Surrogate-model predictions

Compound & Space group & System & Theory & Remark & Result \\
\hline
SiGe, ordered as zinc blende (the real alloy is random) & - & complex of substitutional selenium on the silicon sublattice and a C_i interstitial & ML-predicted HSE06 & shallow levels aren't counted & ε(+1/0) above the valence band maximum 0.09 eV \\
B1 MgO & - & H at an interstitial site and a single Cl atom replacing O side by side & surrogate HSE06 & - & fixed-charge binding energy for Cl_O(+1) + H_i(-1) → Cl_O–H_i(0) 0.79 eV \\
polar orthorhombic HfO2 & - & Cd on Hf's site next to Re on Hf's site & estimated HSE06 & shallow levels aren't counted & location of ε(-3/-4) above the valence band edge 5.25 eV \\
HfZrO4 & Pc & N on O's site next to W on Zr's site, an ordered alloy & surrogate HSE06 & - & binding energy (attraction positive) for N_O(+3) + W_Zr(+2) → N_O–W_Zr(+5) -0.44 eV \\
Ga2O3 & C2/m & interstitial rhenium diffusion, β-phase, charge +2 & ML-predicted r2SCAN & - & diffusion barrier 1.22 eV \\
In0.5Ga0.5As, with In and Ga in alternate (001) planes (the real alloy is mostly random) & - & one Li atom in an interstitial position adjacent to a single Nb atom replacing In & ML-predicted HSE06 & - & fixed-charge binding energy (q = +1) 0.14 eV \\
monoclinic ZrO2 & - & C_i-Na_i complex & ML-estimated HSE06 & shallow levels aren't counted & transition level above valence band (+1/-1) 3.33 eV \\
cubic Y2O3 & Ia-3 & nearest-neighbour configuration of Ti occupying one Y site and H at an interstitial site & ML-predicted HSE06 & shallow levels aren't counted & transition level above valence band (0/-1) 4.32 eV \\
zinc-blende ZnS & - & Fe_Zn-Ti_Zn complex & ML-HSE06 & shallow levels aren't counted & transition level above valence band (+1/0) 2.12 eV \\
4H-SiC & P63mc & Be in place of one C atom next to Bi in place of one C atom & ML-estimated HSE06 & - & binding energy (positive if they attract) (between neutral defects) 3.25 eV \\
zinc-blende GaAs & - & 1NN complex of H at an interstitial site with Mn at a site normally held by Ga & ML-HSE06 & - & energy released by the reaction Mn_Ga(0) + H_i(+1) → Mn_Ga–H_i(+1) 0.55 eV \\
zinc-blende InP & - & N substituting for P next to Ca at a site normally held by In & ML-HSE06 & - & binding energy of the -1 complex 0.54 eV \\